Surrogate-model predictions

Q: What does surrogate HSE06 give for the first-neighbour pair formed by Zn substituting for Si and the K interstitial in α-quartz SiO2 (remark: shallow levels aren't counted)?
A: The transition level for +1/0 relative to the VBM is 1.08 eV.